Predictions of a model fitted to DFT for real and hypothetical materials (not calculations).

According to ML-HSE06 + SOC, a Ga0.625In0.375As/Al0.3125In0.6875P heterostructure, coherently strained to (001)-oriented GaAs (remark: this method failed a lab check) has a band offset CBM(In0.6875Al0.3125P) − CBM(In0.375Ga0.625As) of 0.62 eV.